These calculated values have been blurred a little, so none is exact

monoclinic HfO2 (P21/c), Sr on Hf's site next to interstitial H by approximate HSE (remark: the host may rearrange around Sr_Hf–H_i(+2); a lower state of Sr_Hf–H_i(+2) may be missing; the host may rearrange around Sr_Hf(+1)) → binding energy of the complex (Sr(Hf)⁺¹ + Hᵢ⁺¹ ⇌ (Sr(Hf)-Hᵢ)⁺², positive = bound) -0.39 eV
wurtzite gallium nitride, pair made of the nitrogen vacancy and cadmium on the gallium site by approximate HSE → binding energy of the complex (E_F = E_v + E_g/2, positive = bound) 1.85 eV
4H-SiC (P63mc), C on Si's site next to C on Si's site by approximate HSE → binding energy of the complex (C(Si)⁰ + C(Si)⁰ + h⁺ ⇌ (C(Si)-C(Si))⁺¹, positive = bound) 0.03 eV
diamond cubic Si (Fd-3m), Ga on Si's site next to interstitial C by approximate HSE → binding energy of the complex (Ga(Si)⁻¹ + Cᵢ⁰ ⇌ (Ga(Si)-Cᵢ)⁻¹, positive = bound) -0.01 eV
ordered Hf₀.₅Zr₀.₅O₂ (Pc), pair made of scandium on the hafnium site and aluminum on the hafnium site, chemically ordered alloy by approximate HSE → binding energy of the complex (n-type limit, E_F = E_c, positive = bound) 0 eV
α-alumina, pair made of interstitial oxygen and fluorine on the oxygen site by approximate HSE (remark: the host may rearrange around F_O–O_i(+1)) → binding energy of the complex (F(O)⁺¹ + Oᵢ⁰ ⇌ (F(O)-Oᵢ)⁺¹, positive = bound) 0.87 eV
beta-gallium oxide (C2/m), pair made of iron on the gallium site and fluorine on the oxygen site by approximate HSE → binding energy of the complex (n-type limit, E_F = E_c, positive = bound) 0.79 eV